These calculated values have been blurred a little, so none is exact.

Entry for Mg_Zr-V_O in monoclinic ZrO₂: approximate r²SCAN lowest energy found relative to the nearest-neighbour configuration for defects 3.75 Å apart in charge state 0 = about 0.92 eV.
For a system consisting of orthorhombic silver thiophosphate (010) on top of cubic silicon(111), the approximate r2SCAN+rVV10 work of separation per unit area is 1.37 J m-2.
The short answer is that the approximate HSE06+SOC band offset CBM(Al₀.₆₂₅Ga₀.₃₇₅N) − CBM(Al₀.₃₁₂₅Ga₀.₆₈₇₅N) for the junction between AlGaN (31.25% Al) and AlGaN (62.5% Al) on a (10−10) Al₀.₆₂₅Ga₀.₃₇₅N substrate is about 0.21 eV.
The short answer is that the approximate r²SCAN lowest energy found relative to the nearest-neighbour configuration for defects 3.91 Å apart in charge state +3 for F on O's site next to a vacancy of O in tetragonal SrTiO3 (I4/mcm) (remark: sensitive to the host's soft mode; the perfect host can distort, which the reference lacks) is about 0.9 eV.
Question: For S_O-Oᵢ in β-Ga₂O₃ (remark: S_O–O_i(+2) has rearranged away from the named sites), what is the metastable double donor level (2+/+) below E_c in approximate HSE? Answer: about 1.7 eV.
Approximate r²SCAN predicts the highest transition-state energy among solute hops for V_Zn-mediated Cu_Zn diffusion in zinc-blende ZnS (q = -2, unpaired electrons: 1) to be 1.12 eV.
Applied to sulfur diffusing interstitially in zircon-type ZrSiO₄ (q = -2) (remark: In r2SCAN a form with the displaced host atom further from the guest, or the host further rearranged, lies up to 0.7 eV below the lowest compact form), approximate r²SCAN gives the upper limit on E_mig for 3D diffusion as about 0.43 eV.
Entry for C on O's site in HfZrO4 (Pc, an ordered alloy) (remark: the host may rearrange around C_O(+4)): approximate r²SCAN metastable transition level (5+/4+) above E_v = about 0.9 eV.
With the approximate HSE06+SOC functional, the band offset CBM(Zn₀.₉₃₇₅Cd₀.₀₆₂₅Te) − CBM(MgSe₀.₇₅Te₀.₂₅) for the junction between MgSeTe (25% Te) and ZnCdTe (93.75% Zn) on a (001) ZnTe substrate works out to about -0.08 eV.
At the approximate HSE06+SOC level, the band offset VBM(In₀.₈₇₅Al₀.₁₂₅As) − VBM(In₀.₁₈₇₅Al₀.₈₁₂₅As₀.₅Sb₀.₅) for In0.875Al0.125As/In0.1875Al0.8125As0.5Sb0.5 on InP(001) is about 0.0 eV.
Entry for tin diffusing interstitially in garnet Al₅Y₃O₁₂ (q = +4) (remark: r2SCAN's barrier changed by -0.30 eV from the smaller supercell to the larger, so it may not be converged in the cell's size; In r2SCAN a form with the displaced host atom further from the guest, or the host further rearranged, lies up to 0.2 eV below the lowest compact form): approximate HSE migration barrier for 3D diffusion = 2.3 eV.
